triclinic C5H11NO5S in P-1, oxygen vacancy (V_O); ML-HSE06 (remark: further charges may be stable); (0/-) acceptor level above the valence band 5.62 eV
IrP2 in C2/c, Ir vacancy; ML-r2SCAN with HSE06 band edges (remark: further charges may be stable); (0/-) acceptor level above the valence band 0.63 eV
C4H4N2 in P21/c, interstitial N; ML-HSE06 (remark: further charges may be stable); (0/-) acceptor level above the valence band 2.55 eV
monoclinic K3 O8 P2 Yb1 in C2/m, neodymium substitutional on potassium (Nd_K); ML-DD-RSH-CAM (remark: further charges may be stable; 4f levels left out); (0/-) acceptor level above the valence band 6.73 eV
rhombohedral Na7 O6 Ta1 in R3, iron substitutional on tantalum (Fe_Ta); ML-HSE06 (remark: further charges may be stable); (0/-) acceptor level above the valence band 1.87 eV
trigonal As2 Sr1 Zn2 in P-3m1, lithium substitutional on zinc (Li_Zn); ML-r2SCAN with HSE06 band edges (remark: further charges may be stable); (0/-) acceptor level above the valence band 0.02 eV
orthorhombic In2 Se4 Sr1 in Fddd, carbon substitutional on selenium (C_Se); ML-r2SCAN+rVV10 with HSE06 band edges (remark: further charges may be stable); (0/-) acceptor level above the valence band 1.48 eV
monoclinic Er1 F1 Mo1 O4 in P21/c, magnesium substitutional on molybdenum (Mg_Mo); ML-r2SCAN with HSE06 band edges (remark: further charges may be stable; 4f levels left out); (0/-) acceptor level above the valence band 2.51 eV
monoclinic Ir1 La2 O6 Rh1 in C2/m, lanthanum self-interstitial (La_i); ML-HSE06 (remark: further charges may be stable); (0/-) acceptor level above the valence band 1.65 eV
orthorhombic Ba1 P2 Sn2 in Pbam, barium vacancy (V_Ba); ML-HSE06 (remark: further charges may be stable); (0/-) acceptor level above the valence band 0.03 eV
tetragonal F19 H1 S3 Sr1 in P4/nmm, hydrogen vacancy (V_H); ML-DD-RSH-CAM (remark: further charges may be stable); (0/-) acceptor level above the valence band 5.71 eV
orthorhombic ordered MgSe0.75S0.25 in Pmn21, phosphorus substitutional on sulfur (P_S); ML-HSE06 (remark: further charges may be stable); (0/-) acceptor level above the valence band 1.58 eV
monoclinic B1 Hg1 Mn2 Se2 Te2 in C2, manganese vacancy (V_Mn); ML-HSE06 (remark: further charges may be stable); (0/-) acceptor level above the valence band 0.46 eV
triclinic ordered GeTe0.4S1.6 in P1, germanium-on-sulfur antisite defect (Ge_S); ML-DD-RSH-CAM (remark: further charges may be stable); (0/-) acceptor level above the valence band 1.84 eV
Ba2Si in Pnma, Ga on Ba's site; ML-HSE06 (remark: further charges may be stable); (0/-) acceptor level above the valence band 0.23 eV
SrCa2O3 in P-3m1, Li on Sr's site; ML-r2SCAN with HSE06 band edges (remark: further charges may be stable); (0/-) acceptor level above the valence band 0.95 eV